# Values estimated by a neural network for materials that may not exist (not simulated directly)

- YPS4 (P-1): ML-r2SCAN+rVV10 predicted volume deformation potential of the band gap a$_{V}$ 1.80 eV
- Na$_{2}$CoGeS$_{4}$ (Pc, #7): ML-r2SCAN meta-GGA predicted volume deformation potential of the band gap a$_{V}$ 0.79 eV
- SrGd$_{2}$PdO$_{5}$ (P4/mbm, #127): ML-r2SCAN meta-GGA predicted volume deformation potential of the band gap a$_{V}$ -2.85 eV
- Li$_{2}$CoGeSe$_{4}$ (Pc, #7): ML-r2SCAN meta-GGA predicted volume deformation potential of the band gap a$_{V}$ 0.97 eV